Rough figures, taken from calculations and perturbed at random.

System: Ni (111) on top of NiO (100) (remark: this method failed a lab check: a barrier's change between two metals on one substrate); functional: approximate r2SCAN+rVV10 with HSE06 band edges; electron barrier: 2.91 eV.
Applied to Sb (0001)/1L h-BN, approximate r2SCAN+rVV10 gives the unrelaxed work of separation as about 0.27 J/m².
Going by approximate HSE06, the binding energy (positive if they attract) (between neutral defects) for tin substituting for germanium paired with boron substituting for silicon in zinc blende SiGe (F-43m, cubic, alloy in an ordered configuration) (remark: B_Si–Sn_Ge(-1) can rearrange into a lower defect; B_Si(-1) can rearrange into a lower defect; Sn_Ge(0) can rearrange into a lower defect) should be about 0.00 eV.
Estimated metastable transition level above valence band (+7/+6) for tungsten substituting for hafnium paired with nitrogen substituting for oxygen in HfZrO<sub>4</sub> (Pc, monoclinic, alloy in an ordered configuration) (remark: the host may rearrange around N_O–W_Hf(+7); N_O–W_Hf(+7) may not be converged; a level of N_O–W_Hf may be missing) (approximate HSE06): about 0.52 eV.
